Machine-learning estimates for real and hypothetical materials:

## amorphous tungsten tellurium lanthanum oxynitride (Te/(W+Te+La) = 0.11, La/(W+Te+La) = 0.05, N/(N+O) = 0.25)
ML-r²SCAN+rVV10 results
remark: a learned potential made the glass
formation energy: -1.89 eV/atom

## Zr0.46Fe0.24B0.3 metallic glass
ML-r²SCAN results
remark: a learned potential made the glass
formation energy: -0.18 eV/atom

## a-Mo0.17Sb0.19Te0.28S0.36
ML-r²SCAN+rVV10 results
remark: a learned potential made the glass
formation energy: -0.25 eV/atom

## a-Ti0.43Si0.4Sc0.17O1.92
ML-r²SCAN+rVV10 results
remark: a learned potential made the glass
formation energy: -3.22 eV/atom

## Co0.4Fe0.29Y0.18Nb0.13 metallic glass
ML-r²SCAN results
remark: a learned potential made the glass
formation energy: 0.08 eV/atom

## Hf0.61Ta0.17Co0.05P0.17 metallic glass
ML-r²SCAN results
remark: a learned potential made the glass
formation energy: -0.37 eV/atom

## Ti0.68Ta0.32 metallic glass
ML-r²SCAN results
remark: a learned potential made the glass
formation energy: 0.14 eV/atom

## a-Si0.08Sb0.56S0.36
ML-r²SCAN+rVV10 results
remark: a learned potential made the glass
formation energy: -0.17 eV/atom

## amorphous Al65Si25B10 oxide
ML-r²SCAN+rVV10 results
remark: a learned potential made the glass
formation energy: -3.06 eV/atom

## amorphous Si55Ca19P15Zr11 oxynitride with 37% N
ML-r²SCAN+rVV10 results
remark: a learned potential made the glass
formation energy: -2.34 eV/atom

## a-Si0.11Sb0.15Te0.74
ML-r²SCAN+rVV10 results
remark: a learned potential made the glass
formation energy: 0.05 eV/atom

## Ni0.55Fe0.24Al0.1B0.11 metallic glass
ML-r²SCAN results
remark: a learned potential made the glass
formation energy: -0.10 eV/atom

## a-Y0.46In0.29Sn0.25O1.63
ML-r²SCAN+rVV10 results
remark: a learned potential made the glass
formation energy: -2.70 eV/atom

## a-La0.75Hf0.12Si0.1Ta0.03O1.64
ML-r²SCAN+rVV10 results
remark: a learned potential made the glass
formation energy: -3.66 eV/atom

## Co0.89Cr0.03B0.08 metallic glass
ML-r²SCAN results
remark: a learned potential made the glass
formation energy: 0.11 eV/atom

## a-Zr0.37Hf0.27Ge0.22B0.14O1.93
ML-r²SCAN+rVV10 results
remark: a learned potential made the glass
formation energy: -3.10 eV/atom